Estimates, from a fitted model

Columns: ML-estimated fundamental gap [eV]; ML-estimated bulk modulus [gigapascals]; ML-estimated mean atomic volume [Å³]
Ag2CdSnS4, 1.8 51 24
YCo0.8Fe0.2O3, 1.4 186 10.8
WS1.77Te0.23, 1.8 61 18.7
ErFe0.9In0.1O3, 2.2 188 11.4
ErKRb₂Cl₆, 6.7 17.8 33
MnAg₂GeSe₀.₀₁S₃.₉₉, 2.3 59 22
Ba₃Bi₂Se₈Sn (Pnma), 0.8 38.9 31
NaTe₂, 1.0 18.7 32
Na₄H₃Se₃O₁₂F, 5.1 34.0 12.8
K2TiAg2O4, 2.9 46.2 17.5
CdAlK₃Se₄ (P2₁/c), 2.7 22.3 30
Sn₂SbS₂Br₃, 1.9 21.5 29
MnAgCO3F, 4.0 73 12.3
Na9S3N (Pm-3m), 2.1 32.0 21
RbSbPbS₄ (P2₁2₁2₁), 1.9 17.4 29
Li₂O₀.₂Se₀.₈, 3.9 39.8 15.7